These calculated values have been blurred a little, so none is exact.

The short answer is that the approximate r2SCAN upper bound on the migration barrier in the (0 1 0) plane for boron diffusing interstitially in polar orthorhombic hafnium dioxide (triply positive) is about 1.50 eV.
The conduction band offset Ec(HfSeS) − Ec(WSe2) for HfSeS/WSe2 bilayer, according to approximate r2SCAN+rVV10 with HSE06 band edges, is about -1.16 eV.
For a Σ3(112) grain boundary in Ir with Cl in hole 1, the grain boundary segregation energy per defect at the approximate r2SCAN (VASP, on a learned potential's structure, coarse mesh) level of theory is about -3.2 eV.
As for S on P's site next to S on P's site in zinc-blende GaP (F-43m) (remark: the host may rearrange around S_P–S_P(0)), the charge-state transition level (+2/0) referenced to the VBM with approximate r2SCAN comes out at about 1.22 eV.
The energy barrier for three-dimensional migration for phosphorus diffusing interstitially in rhombohedral lithium metatantalate (net charge +5) (remark: In r2SCAN a form with the displaced host atom further from the guest, or the host further rearranged, lies up to 1.1 eV below the lowest compact form; The lowest form's or the saddle's largest moves, in the smaller cell and then in HSE06, add up to over 0.8 Å, so HSE06's value is less sure), according to approximate HSE06, is 2.75 eV.
Next is MoSe2/GeBi2Te4 bilayer (remark: this method failed a lab check: barrier for holes), where approximate r2SCAN+rVV10 with HSE06 band edges puts the valence band offset Ev(GeBi2Te4) − Ev(MoSe2) at about 0.36 eV.
Question: For migration of the Al_Ni–V_Ni pair in fluorite-type nickel disilicide (remark: In r2SCAN the search met a form with two or more host atoms on other elements' sites, 3.2 eV under the path's top), what is the highest transition-state energy among solute hops in approximate r2SCAN? Answer: 3.2 eV.
For migration of the Mg_Y–V_Y pair in rhombohedral yttrium oxide fluoride (net charge -4) (remark: 1 of the search's elastic bands or relaxations gave no result, which could hide a lower path; The guest and the vacancy have formal charges of one sign, so they may repel, and be kept together only by the definition), we find the approximate r2SCAN upper limit of the migration energy for three-dimensional diffusion to be about 3.47 eV.
Question: For Sb replacing Ge or Si at the interface between Ge and the Si(110) substrate (1.59×10¹⁴ per cm²), what is the E(Ge site, 2nd atomic layer of Ge) − E(main interface site) in approximate r2SCAN? Answer: 0.02 eV.
Our approximate HSE06 + spin-orbit coupling estimate of the conduction band offset Ec(In0.5Al0.5P) − Ec(In0.1875Ga0.8125P) for In0.1875Ga0.8125P/In0.5Al0.5P on GaAs(001) is -0.02 eV.
Approximate HSE06 predicts the association energy (Re_Mo× + V_Mo′′ ⇌ (Re_Mo–V_Mo)′′, energy cost of separating the pair) for a rhenium–vacancy defect pair (ReMo–VMo) in molybdenite (molybdenum(IV) sulfide) (P63/mmc, #194) (remark: the donor level of Re_Mo is probably too deep) to be 1.0 eV.
The value we adopt for the approximate r2SCAN highest transition-state energy among solute hops of migration of the W_Co–V_Co pair in hcp cobalt metal is about 0.44 eV.
Density functional theory with approximate r2SCAN puts the association energy (Lu_Hf′ + Zr_Hf× ⇌ (Lu_Hf–Zr_Hf)′, energy cost of separating the pair) for a lutetium–zirconium defect pair (LuHf–ZrHf) in monoclinic hafnium dioxide (P21/c, #14) at about -0.13 eV.
